Surrogate-model predictions

Task: estimate the surrogate r2SCAN+rVV10 result for monoclinic TaS3 (10-1) on a C49 ZrSi2 (010) substrate.
Answer: work of separation 1.99 J/m²

Q: What does surrogate r2SCAN+rVV10 give for hexagonal Zn (0001) on a rhombohedral KErS2 (0001) substrate (remark: this method failed a lab check: work of separation)?
A: The work of separation is 0.3 J/m².

Task: estimate the surrogate r2SCAN+rVV10 result for tetragonal TaO2 (100) on an orthorhombic PbO (100) substrate (remark: this method failed a lab check: work of separation).
Answer: work of separation 0.44 J/m²

Task: estimate the surrogate r2SCAN+rVV10 result for I41/amd Mo2N(001) on P63/mmc InGaO3(11-20) (remark: this method failed a lab check: work of separation).
Answer: work of separation 2.26 J/m²

Q: What does surrogate r2SCAN+rVV10 give for cubic CsF (100) on a stannite Cu2CdGeTe4 (001) substrate?
A: The work of separation is 0.36 J/m².

Task: estimate the surrogate r2SCAN+rVV10 result for La (001) bonded to corundum-type In2O3 (0001) (remark: this method failed a lab check: a work of adhesion's change between two substrates).
Answer: work of separation 3.23 J/m²

Task: estimate the surrogate r2SCAN+rVV10 result for F-43m ZnSe(110) on P213 RuSi(100).
Answer: work of separation 1.13 J/m²

Task: estimate the surrogate r2SCAN+rVV10 result for hexagonal Mg (10-11) on a fcc Co (100) substrate.
Answer: work of separation 2.89 J/m²

Task: estimate the surrogate r2SCAN+rVV10 result for P21/c Pd7Se2(001) on Pm-3m ThTe(100).
Answer: work of separation 4.97 J/m²

Q: What does surrogate r2SCAN+rVV10 give for cubic LuRh2 (111) on a hexagonal Ti2InN (0001) substrate?
A: The work of separation is 5.43 J/m².

Q: What does surrogate r2SCAN+rVV10 give for R-3m PtTe(0001) on Fm-3m Co(110)?
A: The work of separation is 2.12 J/m².

Task: estimate the surrogate r2SCAN+rVV10 result for cubic YZn (110) on a cubic Ir3Ge7 (110) substrate.
Answer: work of separation 2.95 J/m²

Task: estimate the surrogate r2SCAN+rVV10 result for tetragonal Nb5Se4 (100) on a hexagonal SrAs (10-10) substrate (remark: this method failed a lab check: work of separation).
Answer: work of separation 0.82 J/m²

Q: What does surrogate r2SCAN+rVV10 give for Immm Ti3B4(001) on P63/mmc Ru(10-10)?
A: The work of separation is 4.77 J/m².

Task: estimate the surrogate r2SCAN+rVV10 result for face-centered cubic Ag (111) on a cubic TiC (100) substrate.
Answer: work of separation 1.64 J/m²

Task: estimate the surrogate r2SCAN+rVV10 result for cubic Nb3Pt (110) on a D88 Ti5Si3 (10-10) substrate.
Answer: work of separation 5.36 J/m²

Task: estimate the surrogate r2SCAN+rVV10 result for Cu3Au (111) bonded to TaB (111) (remark: this method has passed no lab check, and failed one on pairs that react).
Answer: work of separation 3.42 J/m²

Task: estimate the surrogate r2SCAN+rVV10 result for WC-type MoP (10-11) on a SiO2 (101) [I-42d] substrate (remark: this method failed a lab check: work of separation).
Answer: work of separation 2.17 J/m²

Task: estimate the surrogate r2SCAN+rVV10 result for Fm-3m NbN(100) on Pnma GdScO3(001) (remark: this method failed a lab check: work of separation).
Answer: work of separation 2.23 J/m²

Task: estimate the surrogate r2SCAN+rVV10 result for monoclinic Al2O3 (100) on an orthorhombic LaAsTe (001) substrate.
Answer: work of separation 0.45 J/m²

Q: What does surrogate r2SCAN+rVV10 give for fcc Pt (111) on an orthorhombic KNbO3 (100) substrate (remark: this method failed a lab check: work of separation)?
A: The work of separation is 0.55 J/m².

Q: What does surrogate r2SCAN+rVV10 give for rhombohedral RbHoO2 (0001) on an orthorhombic SrGa2Te4 (110) substrate?
A: The work of separation is 0.58 J/m².

Q: What does surrogate r2SCAN+rVV10 give for hexagonal LaGa2 (0001) on a fcc Rh (110) substrate?
A: The work of separation is 4.04 J/m².

Q: What does surrogate r2SCAN+rVV10 give for orthorhombic Mo2C (010) on a bcc Mo (100) substrate?
A: The work of separation is 5.13 J/m².

Q: What does surrogate r2SCAN+rVV10 give for FeB-type ZrGe (110) on a rhombohedral Ba2NF (10-14) substrate (remark: this method failed a lab check: work of separation)?
A: The work of separation is 1.39 J/m².

Q: What does surrogate r2SCAN+rVV10 give for La (001) bonded to NbSi2 (0001) (remark: this method has passed no lab check, and failed one on pairs that react)?
A: The work of separation is 2.65 J/m².

Task: estimate the surrogate r2SCAN+rVV10 result for orthorhombic LaFeO3 (100) on an orthorhombic SrSnO3 (101) substrate.
Answer: work of separation 1.73 J/m²

Q: What does surrogate r2SCAN+rVV10 give for cubic PdCu3 (110) on a cubic Sc4C3 (110) substrate (remark: this method failed a lab check: work of separation)?
A: The work of separation is 3.35 J/m².

Q: What does surrogate r2SCAN+rVV10 give for α-Pt2Si (100) on an orthorhombic Zn2SnO4 (001) [spinel (100)] substrate (remark: this method failed a lab check: work of separation)?
A: The work of separation is 1.66 J/m².

Task: estimate the surrogate r2SCAN+rVV10 result for Im-3m Mo(110) on Pnma CaSnO3(010) (remark: this method failed a lab check: work of separation).
Answer: work of separation 3.21 J/m²

Q: What does surrogate r2SCAN+rVV10 give for tetragonal Mn2Au (001) on a hexagonal MgTe (10-10) substrate (remark: this method failed a lab check: work of separation)?
A: The work of separation is 1.04 J/m².

Task: estimate the surrogate r2SCAN+rVV10 result for trigonal Sc2C (0001) on a rhombohedral MgPSe3 (0001) substrate (remark: this method failed a lab check: work of separation).
Answer: work of separation 2.73 J/m²